Surrogate-model predictions

When Pmmn Cu3Al(001) on P6/mmm HfB2(0001) is calculated with ML-predicted r2SCAN+rVV10, the work of separation is 4.35 J/m^2.